Predictions of a model fitted to DFT for known or invented materials.

1. SnS2 (tin(IV) sulfide) (P-3m1, #164), point defect Ga_Sn: ML-r²SCAN+rVV10 with HSE06 band edges (remark: further charges may be stable) acceptor ionization energy (1-/0) 0.74 eV
2. InAc3O6 (Cmc21, #36), point defect V_In: ML-r²SCAN with HSE06 band edges (remark: further charges may be stable) acceptor ionization energy (1-/0) 1.45 eV